Approximate values: calculated results with some random noise added.

For tetragonal Bi2O2Te(112) with a cubic YSe(100) overlayer (remark: this method failed a lab check: work of separation), the work of separation at the approximate r²SCAN+rVV10 level of theory is about 1.38 J/m².
This section concerns Cmcm VB(010) on Im-3m Cr(100), whose work of separation in approximate r²SCAN+rVV10 is 7.34 J/m².
Approximate r²SCAN+rVV10 puts the work of separation for cubic ZrO2(111) with a hexagonal Cd(0001) overlayer (remark: this method failed a lab check: work of separation) at 0.55 J/m².
Note that the approximate r²SCAN+rVV10 work of separation for hexagonal CdS(0001)A with an α-Cr2O3(0001) overlayer is 0.8 J/m².
Evaluating the work of separation for perovskite SrBiO3(011) with a trigonal PtS2(0001) overlayer with approximate r²SCAN+rVV10 gives about 0.63 J/m².
Method: approximate r²SCAN+rVV10; property: work of separation; structure: rhombohedral MgAl2Se4(0001) with a monoclinic Ga2Se3(010) overlayer; value: about 0.03 J/m².
Result for monoclinic ScAl3N4(010) [wurtzite (11-20)] with a hcp Os(10-11) overlayer (remark: this method failed a lab check: work of separation), approximate r²SCAN+rVV10 level, work of separation: 2.5 J/m².
Within approximate r²SCAN+rVV10, the work of separation for monoclinic Ag2SiS3(001) with a delafossite PtCoO2(01-12) overlayer (remark: this method failed a lab check: work of separation) comes to about 0.05 J/m².
Property: work of separation; system: Cmcm ScSi(001) on Imm2 Cu2GeTe3(010); approximate r²SCAN+rVV10 value: 1.7 J/m².
For 1T'-MoTe2(001) with an antiperovskite Ti3InN(100) overlayer, we find the approximate r²SCAN+rVV10 work of separation to be 1.3 J/m².
For rhombohedral Ge4As2Te7(0001) with a cubic Rb2S(111) overlayer, the approximate r²SCAN+rVV10 work of separation is about 0.11 J/m².
The approximate r²SCAN+rVV10 number for the work of separation of an Al3Sc(111)/BaF2(111) stack (remark: this method failed a lab check: a work of adhesion's change between two substrates) is 0.38 J/m².
Using approximate r²SCAN+rVV10, we find that the work of separation for an Os(0001)/Ni2Si(210) stack is about 4.71 J/m².
Entry for P63mc ZnO(0001)A on P63/mmc MoSe2(0001): approximate r²SCAN+rVV10 work of separation = about 0.6 J/m².
